All values below are estimates from a machine-learned model of what the named method would give, not calculations or measurements. Some random noise has been added.

Here the cumulative binding energy for the vacancy-centred Ga2SV cluster in diamond-cubic Ge (Fd-3m) (remark: all defects neutral) is given by estimated HSE as 4.16 eV.
For N on O's site next to interstitial Mo in alpha-quartz GeO2 (P3121), we find the estimated HSE Eb for neutral pair from neutral constituents (energy released on pairing) to be 3.72 eV.
For a system consisting of a single Ga atom replacing Si at the ScNi/Si(001) interface (remark: an idealized interface), the estimated r²SCAN energy of segregation (dopant at the optimal interface site minus dopant in the semiconductor) is about -1.0 eV.
Applied to interstitial Hf trapped by a single SV defect in diamond-cubic Ge (Fd-3m) (remark: all defects neutral), estimated HSE gives the incremental interstitial binding energy as 3.65 eV.
In this work, the segregation energy per atom (most stable interface position minus a position inside the semiconductor) for one Pd atom in an interstitial position at the interface between LaGe and Si(110) (remark: an idealized interface) at the estimated r²SCAN level is -2.1 eV.
The predicted interface segregation energy (referenced to the dopant inside the semiconductor, negative if the best interface site attracts it) for N on a host lattice site at the interface of VNi2 on Ge(001) (remark: an idealized interface), using estimated r²SCAN, is about -1.99 eV.
[estimated HSE] The complex binding energy (positive if bound) for neutral pair from neutral constituents for Na on Hf's site next to Sc on Hf's site in HfO2 (Pca21) is -0.5 eV.
For substitutional B on the Si site placed at the LaRh3-on-Si(111) interface (remark: an idealized interface), we find the estimated r²SCAN interfacial segregation energy (energy at the preferred interface site, taking the semiconductor interior as zero) to be -0.40 eV.
We report the estimated r²SCAN minimum segregation energy (interface minus semiconductor interior, at the most favourable site) for an interstitial Co atom where Ni3B meets SiGe(110) (remark: an idealized interface) as about -3.0 eV.
Estimated r²SCAN puts the relaxed film-substrate work of separation for Os(0001) on B-terminated NbB2(0001) (aluminium diboride structure) with a sheet density of 1.4e15 S atoms per cm² where the two meet (remark: not checked against measurements) at 0.9 J/m2.
Here the pair binding energy for neutral defects (energy released on pairing) for interstitial fluorine next to interstitial hydrogen in orthorhombic N2OSi2 (Cmc2_1) is given by estimated HSE as 4.6 eV.
Within the estimated HSE approximation, the binding energy E_b (neutral defects, positive = bound) for the lithium-sodium pair (Li_{i}–Na_{Ge}) in diamond-cubic germanium takes the value about 1.8 eV.
What does estimated r2SCAN+rVV10 give for the separation energy per unit area (after relaxation, impurity kept on the side that minimizes the energy) of the Sn(100)/LaGaO3(120) (orthorhombic perovskite structure) interface with 4.1e14 atoms/cm² of S (remark: this method failed a lab check: a work of adhesion's change between two substrates)? 0.86 J/m2.
